Calculated results with some random noise added

[approximate DFT-HSE06] cubic In2O3, (C_O + W_In) complex (remark: the host may rearrange around C_O–W_In(+8); C_O–W_In(+8) may not be converged; C_O(+5) may not be converged; a level of C_O–W_In may be missing): E_bind for C_O⁵⁺ + W_In³⁺ ⇌ (C_O–W_In)⁸⁺ (isolated defects minus complex) = -5.38 eV